# Predictions of a model fitted to DFT for real and hypothetical materials (not simulated directly)

compound	space group	functional	predicted band gap [eV]
LuTiO3	Cc	ML-HSE06	1.8
Ce7ThZr16N32	C2/m	ML-HSE06	1.7
Rb3Ca2GaBr4Cl4	Pc	ML-HSE06	4.8
Y4Mn5HfO15	P1	ML-HSE06	1.2
K2YSn2HBr8	Cm	ML-HSE06	3.3
Ba3GeSb2Te9	Pnna	ML-evGW0	1.1
AcInS3	R-3	ML-HSE06	2.7
CuNaO2	I-4m2	ML-HSE06	2.1
Al3Tl3Ga4Ni6Se6S12	C2/c	ML-DD-r²SCANH with spin-orbit coupling	1.8
CsTaF6	Cm	ML-HSE06	8.4
Rb2LiPaTi3Te7Se12	P2_1/m	ML-HSEsol	1.0
WMo2S6	P3m1	ML-HSE06	1.4
Mg2VO4	Fddd	ML-HSE06	2.5
Sr3Co3(TeO6)(PO4)2	P321	ML-HSE06	4.2
LiCo(AsO4)F	C2/c	ML-HSE06	3.5
HfTiSi2O8	I-4m2	ML-HSE06	4.3
Mg3Zn8SnTe12	P1	ML-GW (G0W0@r²SCAN)	1.7
AgCu3In4Se8	P1	ML-HSE06+D3	0.8
LaY2GaO6	Ibca	ML-HSE06	4.6
TlScTe2	R-3m	ML-HSE06	0.5
Cu8Ga7BO16	P1	ML-HSE06	1.3
MgGa2S4	C2/c	ML-HSEsol	3.1
Ca14Mn7Fe2SnSe26	Cc	ML-HSE06	1.5
Co2Mn2O5(TeO3)2	P2_1/m	ML-HSE06	2.2
P14H6BiClN2O4	P-1	ML-HSE06	2.8
CaYAgSe3	R-3m	ML-HSE06	2.3
TiPb4Zr3O12	R-3	ML-DD-RSH-CAM with spin-orbit coupling	4.2
HgCdSnS4	Imma	ML-HSE06	1.1
RbTlTe	Pnma	ML-DD-r²SCANH with spin-orbit coupling	1.8
Zr2Ni2Sn	Immm	ML-HSE06	0.0
Ge26H30O19	C2	ML-HSE06	3.4
KCuCl3	Cmcm	ML-HSE06	2.5